the ScRuGa2 (10-2) surface (P21/m, #11) was studied in ML-DFT-r2SCAN, where its electron work function equals 3.90 eV.
A (010)-oriented surface of rhodium monoarsenide (RhAs) (Cmcm, #63) was studied in ML-DFT-r2SCAN, where its electron work function equals 4.92 eV.
the SnNi2Ge2 (001) surface (P4/nmm, #129) was studied in ML-DFT-r2SCAN, where its electron work function equals 4.47 eV.
The (001) surface of Ta6Cu7 (P1) was studied in ML-DFT-r2SCAN, where its electron work function equals 4.45 eV.
The (10-11) surface of Mo5Co (P-3m1) was studied in ML-r2SCAN+rVV10, where its electron work function equals 4.14 eV.
the MgMnZn2 (102) surface (P4/mmm, #123) was studied in ML-DFT-r2SCAN, where its electron work function equals 4.14 eV.
Within ML-r2SCAN+rVV10, the Sn5GeSe6 (20-1) surface (C2/m, #12) is found to have an electron work function of 4.08 eV.
Within ML-DFT-r2SCAN, the Zn3RuO5 (110) surface (Pmm2, #25) is found to have an electron work function of 5.01 eV.
the Ni4FeSi3 (102) surface (I4/mmm, #139) was studied in ML-DFT-r2SCAN, where its electron work function equals 4.78 eV.
Within ML-r2SCAN+rVV10, the W5Se2 (001) surface (I4/mmm, #139) is found to have an electron work function of 4.05 eV.
Within ML-DFT-r2SCAN, the Sc5PuSi5 (010) surface (C2/m, #12) is found to have an electron work function of 3.78 eV.
the LaPtGa2Al (010) surface (Imm2, #44) was studied in ML-DFT-r2SCAN, where its electron work function equals 3.99 eV.